Every entry in this file is a machine-learned estimate of what the listed functional would return, not a calculated or measured result. Some random noise has been added.

For the Sr<sub>B</sub>-F<sub>i</sub> associate in cubic boron monoarsenide, the ML-predicted HSE06 binding energy (positive if they attract) (between neutral defects) is about 2.0 eV.
ML-predicted HSE06 predicts the binding energy (positive if they attract) (between neutral defects) for Bi(Ti)–Ga(Ti) in anatase TiO2 to be about 3.02 eV.
In the case of the Bi–Br complex (BiSe–BrSe) in 2H-tungsten(IV) selenide, the binding energy (neutral pair from neutral constituents, > 0 is attractive) from ML-predicted HSE06 is 1.4 eV.
For a nickel–scandium defect pair (Ni_B–Sc_B) in zinc-blende boron arsenide, ML-predicted HSE06 gives the pair binding energy for neutral defects (positive means attraction) as 0.6 eV.
